formula & space group & method & remark & result \\
\hline
4H-SiC channel with a Hf₀.₇Sc₀.₃O₁.₈₅ dielectric & - & ML-r²SCAN with hybrid band edges & a learned potential made the glass; this method failed a lab check & electron barrier height 0.80 eV \\
Na(110) on MgTiO3(0001) (ilmenite structure) & - & ML-r²SCAN+rVV10 with HSE06 band edges & - & E_c − E_F at the interface 0.59 eV \\
TiWN₃ & C2/m, no. 12 & ML-DFT (r2SCAN) & - & intraband plasma energy at the r2SCAN level 2.90 eV \\
amorphous Nb26Se74 & - & ML-r²SCAN+rVV10 & a learned potential made the glass & density ρ 4.64 g/cc \\
GaAs/In₀.₁₂₅Al₀.₈₇₅As₀.₁₂₅P₀.₈₇₅ heterojunction, (001) orientation, at the in-plane lattice constant of Si₀.₇₁₈₇₅Ge₀.₁₈₇₅Sn₀.₀₉₃₇₅ & - & ML-HSE06 + spin-orbit coupling & this method failed a lab check & E_c(In₀.₁₂₅Al₀.₈₇₅As₀.₁₂₅P₀.₈₇₅) - E_c(GaAs) -0.19 eV \\
HfO₂/crystalline VW interface & - & ML-DFT (r2SCAN) & a learned potential made the glass; this method failed a lab check & WF_eff 3.94 eV \\
film of cubic Na₂S(111) on orthorhombic TlF(100) & - & ML-r²SCAN+rVV10 & this method failed a lab check & work of separation 0.30 J/m² \\
amorphous Si75Ca15B10 oxynitride with 41% N & - & ML-DFT (r2SCAN) & a learned potential made the glass & static dielectric constant 7.10 \\
double-layer CrHCl & - & ML-r²SCAN+rVV10 & this method failed a lab check & work of separation 0.255 J/m² \\
Sr3MgNiSb3 & Cmcm & ML-r²SCAN+rVV10 & - & ω_p 1.39 eV \\
Ca₂Ba₂Fe₃Ru₅As₄P₄ & Cmm2, no. 35 & ML-DFT (PBEsol) & - & rigidity modulus 51 GPa \\
ordered W₀.₅Mo₀.₅Te₂(11-28) surface & P-6m2, no. 187 & ML-r²SCAN+rVV10 & - & specific surface energy 0.79 J/m² \\